Neural-network predictions for possibly hypothetical materials (not simulated directly)

When SrLa18Sb9Te11 [No. 160] is calculated with ML-r2SCAN+rVV10, the absorptive part of the interband relative permittivity at 5 eV is 9.4.
We ran ML-DFT-r2SCAN on Ba(N3)2(011) [No. 70] (from the bulk band edges) and found that its conduction band minimum below the vacuum level is 2.33 eV.
When ZrOSe [P213] is calculated with ML-r2SCAN shifted to the HSE06 gap, the ideal PCE at 0.5 μm absorber thickness (direct transitions only) is 1.4 %.
We ran ML-r2SCAN+rVV10 on La3Zr9Tl3Sb2S4 [No. 1] and found that its single-crystal elastic constant C44 is 53.9 GPa.
When Zr2Sc19Ir15 [Fmm2] is calculated with ML-DFT-r2SCAN, the absorptive part of the interband relative permittivity at 0.5 eV is 63.
We ran ML-DFT-r2SCAN on Sc6SiO2S3 [No. 12] and found that its product of resistivity and electron mean free path along the least favourable axis is 29.9 ×10⁻¹⁶ Ω m².
We ran ML-DFT-r2SCAN on BaLaTaO5 [No. 2] and found that its average longitudinal optical (LO) phonon energy is 61.7 meV.
We ran ML-DFT-r2SCAN on Ba2CuAgAu6 [No. 12] and found that its real relative permittivity (n² − k²) at 633 nm is -3.4.